# A fitted model's guesses for materials that may not exist

Ca5GaAl2 [I4/mcm] / ML-r²SCAN / plasma frequency: 2.31 eV
tetragonal LiZr3In4 [P4/mmm, No. 123] / ML-r²SCAN+rVV10 / plasma frequency: 4.08 eV
tetragonal MnPd5P [P4/mmm, No. 123] / ML-r²SCAN / plasma frequency: 4.54 eV
As3Ir2S4O15 [Pnma] / ML-r²SCAN / plasma frequency: 0.71 eV
rhombohedral BaLa3Ir8 [R3m, No. 160] / ML-r²SCAN / plasma energy in r2SCAN: 2.63 eV
BaMg2Al2Ga10 [P4/mmm] / ML-r²SCAN / plasma frequency: 6.36 eV
tetragonal V5MoRu2 [I4/mmm, No. 139] / ML-r²SCAN / plasma frequency: 5.12 eV
orthorhombic YZrCu10 [Pmmm, No. 47] / ML-r²SCAN / plasma frequency: 4.64 eV
orthorhombic LaCaGe3 [Cmcm, No. 63] / ML-r²SCAN / plasma frequency: 3.24 eV
BaZnIn3 [Cmcm] / ML-r²SCAN / plasma frequency: 4.52 eV
tetragonal Mg4GaIr5 [P4/mmm, No. 123] / ML-r²SCAN / plasma frequency: 7.26 eV
Ca7LaZr4Ni16Ge12 [P-6m2] / ML-r²SCAN / plasma frequency: 2.45 eV
orthorhombic Sr3Pd2Ir2Ag4 [Immm, No. 71] / ML-r²SCAN / plasma frequency: 3.15 eV
Y3AgAu [Cmcm] / ML-r²SCAN / plasma frequency: 2.95 eV
tetragonal NbNi5Al [P4/mmm, No. 123] / ML-r²SCAN / plasma frequency: 2.52 eV
tetragonal Sc2Pd2Ag [P4/mbm, No. 127] / ML-r²SCAN / plasma frequency: 4.06 eV